Predictions of a model fitted to DFT for known or invented materials (not calculations)

[ML-r2SCAN] rhombohedral Al6GaIn2P9 [R3]: electronic permittivity = 8.02
[ML-r2SCAN] tetragonal GaMg3Y4 [P4/mmm], (114) slab: surface energy = 1.08 J/m2
[ML-r2SCAN+rVV10] Pna21 ZnSiN2(010) on P-4m2 AlInP2(001) [zincblende (100)] (remark: this method failed a lab check): work of separation = 1.46 J/m²
[ML-PBEsol] tetragonal B26Ca3Hf6Ti2 [P42/mmc], (112) slab: surface energy = 2.77 J/m2
[ML-r2SCAN] rhombohedral Be6CrMn2Nb4 [R-3m], (12-38) slab: surface energy = 2.64 J/m2
[ML-DD-RSH-CAM] cubic ordered Ba0.25Sr0.75F2 [Pm-3m], Si_Sr (remark: further charges may be stable): transition level above valence band (+1/0) = 7.57 eV
[ML-r2SCAN] trigonal AgBa6Cu [P-31c]: formation energy = -0.04 eV/atom
[ML-r2SCAN+rVV10] amorphous La45Hf38Sr17 oxide (remark: a learned potential made the glass): density = 7.01 g/cm³